{"compound": "Ag7Te3Se", "space_group": "Cm, No. 8", "method": "ML-r2SCAN+rVV10", "predicted band gap [eV]": 0.0}